Surrogate-model predictions for materials that may not exist:

| formula | space group | system | method | remark | result |
|---|---|---|---|---|---|
| a-Fe<sub>0.58</sub>Ni<sub>0.21</sub>B<sub>0.11</sub>P<sub>0.1</sub> | - | - | ML-DFT-r2SCAN | a learned potential made the glass; the modulus is about 15% above a fully relaxed glass's | modulus of elasticity 146 GPa |
| AuCoIr<sub>6</sub> | P4/mmm, no. 123 | - | ML-DFT-r2SCAN | - | heat of formation 0.13 eV/atom |
| SrYGa3 | P21/c | - | ML-DFT-r2SCAN | - | shear modulus G 35.5 GPa |
| Al2InGa13 | P63mc | - | ML-DFT-r2SCAN | - | plasma frequency ω<sub>p</sub> 6.74 eV |
| Li<sub>8</sub>SrIn<sub>6</sub>TiS<sub>16</sub> | P2/m, no. 10 | - | ML-DFT-r2SCAN | - | electronic part of the relative permittivity at the r²SCAN level 6.68 |
| α-Ga<sub>2</sub>O<sub>3</sub>(0001) with a CoSi<sub>2</sub> overlayer | - | - | ML-DFT-r2SCAN | - | specific interfacial energy -0.38 J/m^2 |
| Cu<sub>2</sub>MnVSeS<sub>3</sub> | Cm, no. 8 | cobalt incorporated on the copper sublattice | ML-r²SCAN with HSE06 band edges | further charges may be stable | (+/0) level relative to the valence band maximum 0.72 eV |
| Ag6Bi5Te8Se10 | P-1 | (001) surface | an ML model of the study of adsorption in HSE06+D4 (starting from r²SCAN+rVV10's structures) | - | HSE06-D4 E<sub>ad</sub> of S 0.32 eV |
| Fm-3m Au(111) on Cmcm Gd3NbO7(010) | - | - | ML-r²SCAN+rVV10 with HSE06 band edges | this method failed a lab check; 4f levels left out | electron barrier height 2.34 eV |
| amorphous Si49Zn32Y12Na7 oxide | - | - | ML-r²SCAN+rVV10 | a learned potential made the glass | modulus of elasticity 75 GPa |
| InAs0.875Sb0.125/AlAs0.375Sb0.625 on InAs(001) | - | - | ML-HSE06 + spin-orbit coupling | this method failed a lab check | valence-band edge of InAs<sub>0.875</sub>Sb<sub>0.125</sub> above that of AlAs<sub>0.375</sub>Sb<sub>0.625</sub> 0.09 eV |
| In<sub>0.75</sub>Al<sub>0.25</sub>As<sub>0.3125</sub>P<sub>0.125</sub>Sb<sub>0.5625</sub>/CdTe (substrate: Hg<sub>0.0625</sub>Cd<sub>0.9375</sub>Te(001)) | - | - | ML-HSE06 + spin-orbit coupling | this method failed a lab check | valence-band edge of In<sub>0.75</sub>Al<sub>0.25</sub>As<sub>0.3125</sub>P<sub>0.125</sub>Sb<sub>0.5625</sub> above that of CdTe 0.50 eV |
| Al<sub>x</sub>Ga<sub>1−x</sub>P (x = 0.125)/ZnS (substrate: GaAs(110)) | - | - | ML-HSE06 + spin-orbit coupling | this method failed a lab check | valence-band edge of Al<sub>0.125</sub>Ga<sub>0.875</sub>P above that of ZnS 1.01 eV |
| AlN(0001) with a NbPt<sub>2</sub> overlayer | - | - | ML-r²SCAN with HSE06 band edges | this method failed a lab check | electron barrier height 3.04 eV |
| Zn(0001) on O-ended PtCoO2(0001) (delafossite structure) | - | - | ML-r²SCAN+rVV10 | this method failed a lab check | interfacial cleavage energy 2.41 J/m^2 |
| Ta2Si on GaSb(001) | - | - | ML-DFT-r2SCAN | - | specific interfacial energy 1.41 J/m^2 |
| melt-quenched amorphous Zr<sub>0.69</sub>Ta<sub>0.18</sub>Ge<sub>0.13</sub>O<sub>2.09</sub> | - | - | ML-r²SCAN+rVV10 | a learned potential made the glass | modulus of elasticity 122 GPa |
| MgMo<sub>2</sub>O<sub>4</sub> | Pnnm, no. 58 | (010)-oriented surface | ML-DFT-r2SCAN | - | ionization potential 3.22 eV |
| Ca<sub>2</sub>(TeO<sub>4</sub>)F<sub>2</sub> | C2/c, no. 15 | fluorine vacancy, defect formation energy minimized over growth conditions | ML-r²SCAN with HSE06 band edges | further charges may be stable | formation energy for E<sub>F</sub> in the middle of the band gap 0.80 eV |
| Os<sub>2</sub>VGe | Fm-3m, no. 225 | - | ML-r²SCAN+rVV10 | - | bulk modulus K 300 GPa |
| Sr<sub>5</sub>GeP<sub>2</sub> | P2<sub>1</sub>2<sub>1</sub>2<sub>1</sub>, no. 19 | - | ML-DFT-r2SCAN | - | optical permittivity ε<sub>opt</sub> 10.1 |
| Ni<sub>7</sub>Te<sub>2</sub> | P2<sub>1</sub>/c, no. 14 | neutral nickel vacancy, nickel chemical potential at its upper limit | ML-DFT-r2SCAN | - | ΔE<sub>f</sub> -0.02 eV |
| Sc6Sb3As2Se | C2/m | - | ML-DFT-r2SCAN | - | plasma frequency ω<sub>p</sub> 3.15 eV |
| AlAs<sub>1−x</sub>P<sub>x</sub> (x = 0.4375)/Al<sub>0.3125</sub>Ga<sub>0.6875</sub>As<sub>0.625</sub>Sb<sub>0.375</sub> (substrate: InP(001)) | - | - | ML-HSE06 + spin-orbit coupling | this method failed a lab check | conduction-band edge of Al<sub>0.3125</sub>Ga<sub>0.6875</sub>As<sub>0.625</sub>Sb<sub>0.375</sub> above that of AlAs<sub>0.5625</sub>P<sub>0.4375</sub> 0.30 eV |